Surrogate-model predictions

Q: What does ML-HSE06 give for C on the O sublattice next to Nb substituting for Hf in HfO2 (Pca21)?
A: The binding energy (positive if they attract) (Fermi level at mid-gap) is 1.54 eV.

Task: estimate the estimated HSE06 result for Sc at an In site paired with an extra, interstitial Cl atom in zinc-blende InP.
Answer: complex binding energy for total charge +1 0.39 eV

Task: estimate the estimated HSE06 result for the nearest-neighbour pair of the Li_i defect and substitutional N on the Si site in 3C-SiC.
Answer: binding energy (positive if they attract) (Fermi level at mid-gap) -0.14 eV

Task: estimate the ML-HSE06 result for Mn on Ga's site next to Ta on Ga's site in zinc-blende GaAs.
Answer: binding energy when E_F lies at the valence band's top 0.22 eV

Task: estimate the ML-HSE06 result for Bi on Si's site next to interstitial Cr in diamond cubic Si (Fd-3m).
Answer: energy lowering upon pairing, Bi_Si(+1) + Cr_i(+1) → Bi_Si–Cr_i(+2) -0.31 eV

Q: What does estimated HSE06 give for one Sn atom in place of a host Cd atom immediately neighbouring a single F atom replacing Te in zinc-blende CdTe?
A: The binding energy (positive if they attract) (Fermi level at the conduction band's bottom) is 0.9 eV.

Q: What does ML-predicted HSE06 give for the nearest-neighbour configuration of C on the N sublattice and Mo at a site normally held by Ga in alpha-GaN?
A: The binding energy (Fermi level at mid-gap) is 1.63 eV.

Task: estimate the estimated HSE06 result for a nearest-neighbor pair of a F interstitial and La on the Zn site in crystalline InGaZnO4, with Ga and Zn ordered in rows.
Answer: binding energy (positive if they attract) (La_Zn(+1) + F_i(0) → La_Zn–F_i(+1)) 0.59 eV